Estimated by a model fitted to DFT

ML-predicted HSE06 predicts that interstitial K next to interstitial N in theta-Al2O3 (C2/m) (remark: shallow levels aren't counted) has a transition level above valence band (+3/+2) of 0.28 eV.